Estimated by a model fitted to DFT

α-quartz SiO2 [P3221], B replacing a Si atom next to Hf on the Si site / ML-HSE06 / binding energy (positive if they attract) (B_Si(-1) + Hf_Si(0) → B_Si–Hf_Si(-1)): 0.31 eV
wurtzite GaN, substitutional C on the N sublattice next to substitutional Y on the Ga sublattice / ML-HSE06 / neutral complex dissociation energy: 0.18 eV
zinc-blende GaAs, Mg on Ga's site next to P on As's site / estimated HSE06 / energy gain upon Mg_Ga(-1) + P_As(0) → Mg_Ga–P_As(-1): 0.19 eV
2H-MoS2, vanadium interstitial complexed with molybdenum-site boron / ML-estimated hybrid DFT (HSE06) / association energy (energy cost of separating the pair) for B_Mo (q = -2) + vanadium_i (q = +2) → (B_Mo-vanadium_i) (q = 0): 2.72 eV
4H-SiC [P63mc], Si replacing a C atom next to a K_i interstitial / ML-predicted HSE06 / neutral binding energy: 0.26 eV
rhombohedral LaAlO3, C on O's site next to Sn on Al's site / estimated HSE06 / complex binding energy for total charge +7: -1.4 eV
MgO [Fm-3m], nearest-neighbor pair of a Na atom occupying a Mg site and a Ge atom occupying a Mg site / ML-estimated HSE06 / stabilization energy of the pair in Ge_Mg(0) + Na_Mg(-1) → Ge_Mg–Na_Mg(-1): 0.13 eV
wurtzite ZnO, substitutional Sn on the Zn sublattice next to a N atom at an interstitial site / surrogate HSE06 / binding energy for Sn_Zn(+2) + N_i(-1) → Sn_Zn–N_i(+1): 1.52 eV
alpha-Al2O3, nickel atom at an interstitial site beside a Ca_Al substitution / ML-HSE06 / energy gain upon Ca_Al(-1) + Ni_i(+1) → Ca_Al–Ni_i(0): 0.7 eV
zinc-blende GaP [F-43m], aluminum replacing a gallium atom paired with silicon in place of one phosphorus atom / ML-HSE06 / energy released by the reaction Al_Ga(0) + Si_P(-1) + h⁺ → Al_Ga–Si_P(0): -0.04 eV
InGaZnO4 [P2/m], Be on Zn's site next to Si on O's site, an ordered alloy / surrogate HSE06 / binding energy in the neutral charge state: 0.73 eV
polar orthorhombic HfO2, Be occupying one Hf site directly beside one I atom in place of a host O atom / ML-predicted HSE06 / binding energy evaluated at mid-gap: 2.32 eV